# Machine-learning estimates for real and hypothetical materials (not simulated directly)

| Crystal | Symmetry | Functional | Cohesive energy with SOC [eV per atom] |
|---|---|---|---|
| HfZrCO | R3m | ML-DFT (r2SCAN) | 7.5 |
| Br3 Nb1 S4 Te2 U1 | C2/c | ML-r2SCAN+rVV10 | 3.9 |
| Cd1 F1 H1 O1 | P-43m | ML-DFT (r2SCAN) | 3.4 |
| Au3 Hf5 Si1 | P63/mcm | ML-DFT (r2SCAN) | 5.7 |
| Cu5 Te1 Zn6 | Immm | ML-DFT (r2SCAN) | 2.5 |
| Bi1 Sc6 Se5 | C2/m | ML-r2SCAN+rVV10 | 5.0 |
| Ca2 Ge3 Ni4 Sb1 | P-4m2 | ML-DFT (r2SCAN) | 4.1 |
| Br16 Fr4 Rb2 Sn2 Sr1 Zn1 | C2/m | ML-r2SCAN+rVV10 | 2.9 |
| Ge1 La1 O6 Sb1 | P21 | ML-DFT (r2SCAN) | 5.4 |
| Cd1 Ir1 Sc1 | Cmcm | ML-DFT (r2SCAN) | 4.4 |
| C16H16N2O2S | P-1 | ML-r2SCAN+rVV10 | 5.0 |
| Ra2CdB6O12 | R-3 | ML-DFT (r2SCAN) | 6.3 |